Estimates, from a fitted model

ML-estimated E_g [eV]
In2SiPbSe6, 1.79
OsPbO4, 0.68
Ba2NdNbS6, 1.53
ScMn0.1SbNi0.9, 0.30
CuSbPbS1.41Se1.59, 1.04
Si(CrO4)2, 2.24
In0.94Ga0.06Sb, 0.23
Bi2Te0.2Se2.8, 0.38